* MgY2Se4 (P21, monoclinic): ML-DFT-r2SCAN electron-polaron binding energy Eb 49 meV
* Sr2SnI3 (P-3m1, trigonal): ML-r2SCAN+rVV10 and r2SCAN electron-polaron binding energy Eb 21 meV
* TlYW2O8 (C2/c, monoclinic): ML-DFT-r2SCAN electron-polaron binding energy Eb 255 meV
* La6SeS2O6 (P21, monoclinic): ML-r2SCAN+rVV10 and r2SCAN electron-polaron binding energy Eb 125 meV